# Neural-network predictions for possibly hypothetical materials

1. glassy Zr0.68Mg0.32O0.672N0.672: ML-r²SCAN with HSE06's shift (remark: a learned potential made the glass; this method failed a lab check) predicted Tauc optical gap 3.11 eV
2. glassy Mg32W14Se54: ML-r²SCAN with HSE06's shift (remark: a learned potential made the glass; this method failed a lab check) predicted Tauc optical gap 2.28 eV